Ba8La3Ge4Bi9Au16 [P4/mmm] / ML-r2SCAN+rVV10 / density of states at the Fermi level with spin-orbit coupling 0.344 per eV per atom
NbNi7As2 [#139] / ML-r2SCAN / spin polarization of the density of states at the Fermi level 21 %
CaYNiF7 [#11] / ML-r2SCAN+U / elastic stiffness C12 61 GPa
YInS2 [#87] / ML-r2SCAN / ΔE(VB1–VB2) 1.253 eV
Ag4MnTiO6 [#38] / ML-r2SCAN+U / Young's modulus 84 GPa
CH4N2S [#62] / ML-r2SCAN+rVV10 / ΔE(VB1–VB2) 0.000 eV
Mn3GeSe5 [#119] / ML-r2SCAN+rVV10 / density 4.70 g/cc
Ni4BiSb12 [#204] / ML-r2SCAN / mean interband ε″ (800–2500 nm) 46.6